Estimates for ideal, clean interfaces

V3B4(001) [Immm] on LiPd(10-10) [P-6m2] by ML-r2SCAN+rVV10 → work of separation 3.65 J/m²